Estimates for ideal, clean interfaces

1. K3P(0001)/Ca3SnO(110): ML-estimated r2SCAN+rVV10 work of separation W_sep 0.67 J/m2
2. P63mc Ru7B3(11-20) on Pm-3n V3Ge(110): ML-estimated r2SCAN+rVV10 work of separation W_sep 6.37 J/m2